Properties predicted by machine learning for known or invented materials (not simulated directly).

Calculations on Ga19Sb15P4 in R3 with ML-DFT-r2SCAN yield a bulk modulus K of 58 GPa.

Calculations on Na3SrTaO5 in P-1 with ML-DFT-r2SCAN yield a bulk modulus K of 76 GPa.

With ML-r2SCAN+U, we obtain for Sr7Cu8SnO16 in No. 5 a bulk modulus K of 113 GPa.

With ML-DFT-r2SCAN, we obtain for V9In2CoO27 in No. 56 a bulk modulus K of 38.3 GPa.

Calculations on Y5Mg3 in No. 193 with ML-r2SCAN+rVV10 yield a bulk modulus K of 41.6 GPa.

Calculations on Zr8ZnIr4Rh in No. 162 with ML-DFT-PBEsol yield a bulk modulus K of 162 GPa.

With ML-r2SCAN+rVV10, we obtain for BaTiSe2S in P4/mmm a bulk modulus K of 73 GPa.

With ML-r2SCAN+rVV10, we obtain for Al3In3Ge3S14 in No. 5 a bulk modulus K of 34.7 GPa.